Surrogate-model predictions

We ran ML-r2SCAN+rVV10 on hexagonal Ru(10-11) on top of tetragonal Ca2ZnN2(001) (remark: this method failed a lab check: work of separation) and found that its work of separation is 1.91 J/m². We ran ML-r2SCAN+rVV10 on hexagonal Tc(10-11) on top of MAX-phase Zr2InN(0001) and found that its work of separation is 4.96 J/m². When fcc Co(100) on top of cubic Cu3TaS4(100) is calculated with ML-r2SCAN+rVV10 (remark: this method failed a lab check: work of separation), the work of separation is 1.9 J/m². We ran ML-r2SCAN+rVV10 on SrO-terminated SrTiO3(001) covered by CoAl(110) (remark: this method failed a lab check: a work of adhesion's change between two substrates) and found that its work of separation is 0.84 J/m². We ran ML-r2SCAN+rVV10 on tetragonal TiGa3(112) on top of hexagonal NbB2(11-20) and found that its work of separation is 3.29 J/m². When I4/mmm BaO2(001) on R-3 BiI3(0001) is calculated with ML-r2SCAN+rVV10, the work of separation is 0.3 J/m². When Fm-3m DyH2(110) on Pnma NiSi(111) is calculated with ML-r2SCAN+rVV10, the work of separation is 2.59 J/m². When hexagonal LaGa2(10-11) on top of TaN(11-20) (P-62m) is calculated with ML-r2SCAN+rVV10, the work of separation is 2.02 J/m².